Formula; Functional; Remark; Electron barrier from the first layer into the second [eV]
Si0.71875Ge0.28125/In0.25Al0.75As on InP(001); ML-HSE06 + spin-orbit coupling; this method failed a lab check; 0.8
Al0.375Ga0.625As–GaAs0.4375P0.5625 heterointerface, pseudomorphic on GaAs(001); ML-HSE06 + spin-orbit coupling; this method failed a lab check; 0.0
GaAs0.5Sb0.5/In0.0625Ga0.9375Sb on InAs(001); ML-HSE06 + spin-orbit coupling; this method failed a lab check; 0.4
In0.25Al0.75As/In0.875Ga0.125As on GaAs(001); ML-HSE06 + spin-orbit coupling; this method failed a lab check; -0.8
In0.3125Ga0.6875As0.75Sb0.25–MgS0.3125Se0.6875 heterointerface, pseudomorphic on InP(001); ML-HSE06 + spin-orbit coupling; this method failed a lab check; 0.9
In0.75Ga0.25As0.75Sb0.25–In0.25Al0.75As heterointerface, pseudomorphic on In0.75Al0.25As(001); ML-HSE06 + spin-orbit coupling; this method failed a lab check; 0.9
In0.0625Ga0.9375Sb–In0.5Al0.5As0.75Sb0.25 heterointerface, pseudomorphic on GaSb(001); ML-HSE06 + spin-orbit coupling; this method failed a lab check; -0.2
In0.25Ga0.75Sb/AlAs on InP0.8125Sb0.1875(001); ML-HSE06 + spin-orbit coupling; this method failed a lab check; -0.1